Machine-learning estimates, not calculations

With ML-estimated r2SCAN+rVV10, we obtain for CuS2(100)/Sr2Nb2O7(010) (remark: this method failed a lab check: work of separation) an ideal work of separation (W_sep) of 0.36 J/m².
With ML-estimated r2SCAN+rVV10, we obtain for Nb(110)/YOF(0001) (remark: this method failed a lab check: work of separation) an ideal work of separation (W_sep) of 0.62 J/m².
Calculations on MgCu2(110)/V3Si(110) with ML-estimated r2SCAN+rVV10 yield an ideal work of separation (W_sep) of 4.76 J/m².
Calculations on VTc(110)/CrB(010) with ML-estimated r2SCAN+rVV10 yield an ideal work of separation (W_sep) of 5.73 J/m².
With ML-estimated r2SCAN+rVV10, we obtain for Im-3m Ta(100) on P-3m1 Ni2In3(10-10) an ideal work of separation (W_sep) of 3.72 J/m².
With ML-estimated r2SCAN+rVV10, we obtain for the interface between Hf(0001) and TiAl-terminated Ti3AlN(111) (remark: this method has passed no lab check, and failed one on pairs that react) a separation work of 3.95 J/m².
Calculations on Fm-3m InTe(110) on Pbcn Mo2C(101) with ML-estimated r2SCAN+rVV10 yield an ideal work of separation (W_sep) of 2.24 J/m².
Calculations on Im-3m Ra(100) on P-62m TaN(10-11) with ML-estimated r2SCAN+rVV10 yield an ideal work of separation (W_sep) of 1.36 J/m².
With ML-estimated r2SCAN+rVV10, we obtain for Y2C(0001)/Ta2N(0001) an ideal work of separation (W_sep) of 3.54 J/m².
With ML-estimated r2SCAN+rVV10, we obtain for P63/mmc Zr(10-11) on Fm-3m Co2FeAl(110) an ideal work of separation (W_sep) of 4.05 J/m².
With ML-estimated r2SCAN+rVV10, we obtain for K3OI(100)/Ca3Ti2O7(100) an ideal work of separation (W_sep) of 1.13 J/m².
With ML-estimated r2SCAN+rVV10, we obtain for SrO(100)/Cr2O3(01-12) an ideal work of separation (W_sep) of 2.35 J/m².
With ML-estimated r2SCAN+rVV10, we obtain for P-3m1 Ta2C(0001) on P-3m1 Ti2O(01-11) an ideal work of separation (W_sep) of 4.31 J/m².
With ML-estimated r2SCAN+rVV10, we obtain for Ni3P(100)/WSi2(001) an ideal work of separation (W_sep) of 3.71 J/m².
Calculations on BaZrO3(100)/LaCuOSe(100) with ML-estimated r2SCAN+rVV10 yield an ideal work of separation (W_sep) of 1.68 J/m².
With ML-estimated r2SCAN+rVV10, we obtain for RuAl(100)/YGa2(0001) an ideal work of separation (W_sep) of 4.7 J/m².
With ML-estimated r2SCAN+rVV10, we obtain for NbGe2(0001)/YbHg(100) an ideal work of separation (W_sep) of 2.43 J/m².
Calculations on PtTe(0001)/TaAs2(10-1) with ML-estimated r2SCAN+rVV10 yield an ideal work of separation (W_sep) of 0.54 J/m².
Calculations on Fm-3m ScB12(111) on Pa-3 RuTe2(111) with ML-estimated r2SCAN+rVV10 (remark: this method failed a lab check: work of separation) yield an ideal work of separation (W_sep) of 2.33 J/m².
With ML-estimated r2SCAN+rVV10, we obtain for PbS(110)/BiSe2(100) an ideal work of separation (W_sep) of 0.82 J/m².
Calculations on Al(001) on N-ended TaN(0001) (tungsten carbide structure) with ML-estimated r2SCAN+rVV10 (remark: this method has passed no lab check, and failed one on pairs that react) yield a separation work of 4.77 J/m².
Calculations on PtSn2(110)/hexagonal NbN(10-10) with ML-estimated r2SCAN+rVV10 yield an ideal work of separation (W_sep) of 0.83 J/m².
Calculations on Ru(10-11)/Ag3Sn(001) with ML-estimated r2SCAN+rVV10 yield an ideal work of separation (W_sep) of 3.21 J/m².
Calculations on F-43m NiMnSb(111) on I41/amd ThCl4(100) with ML-estimated r2SCAN+rVV10 (remark: this method failed a lab check: work of separation) yield an ideal work of separation (W_sep) of 0.53 J/m².